According to ML-HSE06 + spin-orbit coupling, Al0.3125Ga0.6875As0.75Sb0.25/GaAs0.25Sb0.75 on GaSb(110) (remark: this method failed a lab check) has a VBO (Al0.3125Ga0.6875As0.75Sb0.25 relative to GaAs0.25Sb0.75) of -0.27 eV.